Learned estimates of DFT results for possibly hypothetical materials (not simulated directly).

## cubic TaWMn2 in Fm-3m, no. 225
ML-DFT (r2SCAN) results
stiffness coefficient c12: 167 GPa